Estimates, from a fitted model

Each compound, then its ML-estimated lattice parameter [Angstrom]
Al$_{3}$RhLu$_{10}$ (#194) = 9.06
OsPrSb (#216) = 7.42
Ni$_{0.27}$Au$_{0.73}$ (#225) = 4.102
LuSI (#129) = 4.229
Ba$_{2.4}$Sr$_{0.6}$CaRu$_{2}$O$_{9}$ (#194) = 5.822
Cu0.6Zn0.4Bi2S4 (Fd-3m) = 9.84